About these data: all values are estimated by a machine-learned model of the named method and are neither calculated nor measured. Some random noise has been added.

For Zn on a host lattice site at the Re/Si(111) interface (remark: an idealized interface), the best-site segregation energy (interface minus semiconductor interior) at the ML-r2SCAN meta-GGA level of theory is -1.8 eV.
For interstitial Nb at the plane of contact between PtIn2 and Si(111) (remark: an idealized interface), the ML-r2SCAN meta-GGA segregation energy (minimum dopant energy over interface sites minus its energy within the semiconductor) is -2.0 eV.
At the ML-r2SCAN meta-GGA level, the dopant segregation energy (positive if the dopant prefers the semiconductor interior to every interface site) for the Mg-on-Si substitution placed at the LaGe-on-Si(111) interface (remark: an idealized interface) is -2.1 eV.
The entry for a single Ag interstitial in the interfacial region of Rh (fcc)/Si(001) (remark: an idealized interface) records the ML-r2SCAN meta-GGA best-site segregation energy (interface minus semiconductor interior) as about -1.8 eV.
Entry for interstitial vanadium at the junction of TaN and Ge(111) (remark: an idealized interface): ML-r2SCAN meta-GGA energy of segregation (dopant at the optimal interface site minus dopant in the semiconductor) = -3.9 eV.
In ML-r2SCAN meta-GGA, the interfacial dopant segregation energy associated with Sn at a site normally held by Si at an interface site in the Be/Si(110) stack (remark: an idealized interface) is about -0.4 eV.
With the ML-r2SCAN meta-GGA functional, the segregation energy per dopant atom for an interstitial Pd atom at the interface of PdIn on Ge(001) (remark: an idealized interface) works out to -1.79 eV.
Q: What is the ML-r2SCAN meta-GGA bulk-to-interface transfer energy (dopant energy at the best interface site minus that in the semiconductor) for the Cu interstitial in the interfacial region of ZrRh3 (relaxed from COD 1539035)/Si(001) (remark: an idealized interface)? A: -1.3 eV.
The segregation energy (dopant energy at the best interface site minus that inside the semiconductor) for Te occupying one Si site at the junction of CoSi (FeSi type) and SiGe(001) (remark: an idealized interface), according to ML-r2SCAN meta-GGA, is about -1.6 eV.
Here the minimum segregation energy (interface minus semiconductor interior, at the most favourable site) for the Al_Si substitutional defect in the interfacial region of Ni3Ge/SiGe(001) (remark: an idealized interface) is given by ML-r2SCAN meta-GGA as -0.4 eV.
With the ML-r2SCAN meta-GGA functional, the minimum segregation energy (interface minus semiconductor interior, at the most favourable site) for an interface between NbPt2 and SiGe(110) containing the Au_i defect (remark: an idealized interface) works out to -3.23 eV.
For the solute segregation energy (energy with the dopant at its preferred interface site less that with it in the semiconductor) for As on a host lattice site where Zr meets Ge(001) (remark: an idealized interface), the ML-r2SCAN meta-GGA value is about -1.4 eV.
ML-r2SCAN meta-GGA segregation energy (dopant energy at the best interface site minus that inside the semiconductor) for the Ta interstitial at the Hf2Cu/Si(110) interface (remark: an idealized interface): -2.2 eV.
What does ML-r2SCAN meta-GGA give for the solute segregation energy (energy with the dopant at its preferred interface site less that with it in the semiconductor) of the Er/Si(111) interface with a single Pd interstitial (remark: an idealized interface)? -2.3 eV.
At the ML-r2SCAN meta-GGA level, the segregation energy for an interface between PtGe and Si(111) containing Al occupying one Si site (remark: an idealized interface) is -1.7 eV.
Entry for one vanadium atom in an interstitial position at the Si(001) face beneath a layer of RhGe (MnP type) (remark: an idealized interface): ML-r2SCAN meta-GGA interface segregation energy (lowest-energy interface site minus semiconductor bulk site) = -1.63 eV.
